Estimated by a model fitted to DFT

Calculations on Cmcm CrB(010) on Pa-3 PtP2(100) with ML-predicted r2SCAN+rVV10 (remark: this method failed a lab check: work of separation) yield a work of separation of 3.7 J/m².
With ML-predicted r2SCAN+rVV10, we obtain for Cmcm YGe₃(010) covered by P6/mmm NbAu₂(11-20) a work of separation of 3.5 J/m².
With ML-predicted r2SCAN+rVV10, we obtain for P6₃/mmc GaSe(0001) covered by Fm-3m Al(111) (remark: this method failed a lab check: work of separation) a work of separation of 0.3 J/m².
With ML-predicted r2SCAN+rVV10, we obtain for Fm-3m La(110) covered by I4₁/amd Mo₂N(001) a work of separation of 2.6 J/m².
With ML-predicted r2SCAN+rVV10, we obtain for P6₃/mmc Zr(10-10) covered by I4/m Nb₄N₅(100) a work of separation of 3.8 J/m².
Calculations on Pm-3m LaCd(100) covered by Cmcm HfSi₂(001) with ML-predicted r2SCAN+rVV10 yield a work of separation of 2.4 J/m².
Calculations on I4/mcm Mo₂B(211) covered by Pnma Ni₂Ge(001) with ML-predicted r2SCAN+rVV10 yield a work of separation of 4.5 J/m².
With ML-predicted r2SCAN+rVV10, we obtain for Fm-3m CaF₂(110) covered by Pnma La₂TiO₅(001) a work of separation of 1.5 J/m².
Calculations on P6/mmm SrPd₅(10-10) covered by Cmmm Ta₅B₆(010) with ML-predicted r2SCAN+rVV10 yield a work of separation of 4.5 J/m².
Calculations on CuZn(110) on top of BaF₂(111) with ML-predicted r2SCAN+rVV10 (remark: this method failed a lab check: a work of adhesion's change between two substrates) yield a work of separation of 0.4 J/m².
Calculations on In(101) on top of Li-terminated LiAlO₂(101) with ML-predicted r2SCAN+rVV10 (remark: this method failed a lab check: a work of adhesion's change between two substrates) yield a work of separation of 0.5 J/m².
With ML-predicted r2SCAN+rVV10, we obtain for P6/mmm TaB2(10-11) on P-3m1 Ti2O(0001) a work of separation of 4.9 J/m².
Calculations on P4₃2₁2 Y₂Ge₂O₇(001) covered by Fm-3m TiN(100) with ML-predicted r2SCAN+rVV10 (remark: this method failed a lab check: work of separation) yield a work of separation of 1.3 J/m².
With ML-predicted r2SCAN+rVV10, we obtain for Pnma BaCO₃(001) covered by P6₃/mmc Ti₃AlC₂(0001) (remark: this method failed a lab check: work of separation) a work of separation of 1 J/m².
Calculations on Pm-3m LaPb3(110) on R-3m BaSiF6(10-10) with ML-predicted r2SCAN+rVV10 (remark: this method failed a lab check: work of separation) yield a work of separation of 0.6 J/m².
With ML-predicted r2SCAN+rVV10, we obtain for I4/mmm Mn₂Au(110) covered by P-3m1 Ta₂C(0001) a work of separation of 4 J/m².